ML-r2SCAN meta-GGA gives InTeSe2 (space group P42212, tetragonal) an electronic contribution to the dielectric constant from r2SCAN of 10.
ML-HSE06 with spin–orbit coupling predicts that the Si1−xGex (x = 0.5)–Al0.25Ga0.75As0.0625Sb0.9375 heterointerface, coherently strained to (001)-oriented Ge (remark: this method failed a lab check) has a VBO (Si0.5Ge0.5 − Al0.25Ga0.75As0.0625Sb0.9375) of -0.7 eV.
ML-r2SCAN+rVV10 gives Pnnm RuSb2(110) on R3m GeTe(11-20) (remark: this method failed a lab check) a work of separation W_sep of 0.9 J m⁻².
ML-r2SCAN+rVV10 predicts that a (1 1 0)-oriented surface of KYCdSe3 (space group Cmcm, orthorhombic) has a surface energy per unit area of 0.5 J m⁻².
ML-r2SCANh predicts that Na5TaWS8 (space group P-4) has an estimated energy gap of 2.5 eV.
ML-r2SCAN meta-GGA gives the Nb3Re/a-SiO2 interface (remark: a learned potential made the glass) an unrelaxed W_ad of 2.3 J m⁻².
ML-r2SCAN meta-GGA gives YSbO4 (space group I41/a) a m_h of 6 m_0.
ML-r2SCAN meta-GGA gives SrHo2Sc2Ir2S10 (space group P-1) a bulk elastic modulus of 68 GPa.
an ML model of a dielectric-dependent hybrid with spin–orbit coupling predicts that the SrHfO3–BaSnO3 heterointerface, coherently strained to (001)-oriented KTaO3 (remark: this method failed a lab check) has a CBO (BaSnO3 − SrHfO3) of -2.9 eV.
ML-r2SCAN meta-GGA gives Hf5Th6Si3O28 (space group P21) an electronic contribution to the dielectric constant from r2SCAN of 4.2.
ML-r2SCAN meta-GGA gives a (10-10)-oriented surface of Ca2MnAl3 (space group P63/mmc, hexagonal) a surface energy per unit area of 1.0 J m⁻².
ML-r2SCAN meta-GGA predicts that La2Mg4CrPt (space group Amm2, orthorhombic) has a bulk elastic modulus of 50 GPa.
ML-r2SCAN+rVV10 with HSE06 band edges predicts that the Sr2SnS4(100)/CuGaS2(110) heterojunction has a VBO (Sr2SnS4 − CuGaS2) of -1.4 eV.
ML-r2SCAN meta-GGA gives Ra2Ba3AuAl3 (space group P63/mcm, hexagonal) an E_form of -0.3 eV per atom.
ML-r2SCAN meta-GGA gives Cu4Ti11S24 (space group R-3, rhombohedral) a ρ(300 K) of 133 μΩ cm.
ML-HSE06 hybrid DFT gives SrSnSiO5 (space group P-1, triclinic) an estimated energy gap of 5.1 eV.